At the ML-r2SCAN level, LaMg3Sb2Pd6 in F222 shows an ε2^inter(5 eV) of 6.7. At the ML-r2SCAN+rVV10 level, Ca3AlBi2 in C2/m shows an ε2^inter(5 eV) of 6.4.